Machine-learning estimates, not calculations

baddeleyite-type HfO2, 1NN complex of Si at a site normally held by Hf with substitutional Sc on the Hf site by estimated HSE06 (remark: shallow levels aren't counted) -> thermodynamic charge transition level (-1/-2) from the valence band 4.89 eV